SrIn2Se4 (Fddd, orthorhombic), Mg(In), at the chemical potential limit most favorable to the defect by ML-r²SCAN+rVV10 with HSE06 band edges (remark: further charges may be stable) => formation energy with Fermi level in mid gap 0.32 eV
InGaO3 (R-3, rhombohedral), F(O), at the chemical potential limit most favorable to the defect by ML-r²SCAN with HSE06 band edges (remark: further charges may be stable) => formation energy with Fermi level in mid gap -1.31 eV